ML estimates for known or invented materials (not first-principles results).

formula; symmetry; system; theory; result
Zr4AlN2; P63/mmc; (21-30) surface; an ML model of the study of adsorption in HSE06 (starting from r2SCAN's structures); adsorption energy of O by HSE06 -3.15 eV
Ta-Pd compound TaPd2; No. 227; (211) surface; ML-r2SCAN; surface energy 2.09 J/m2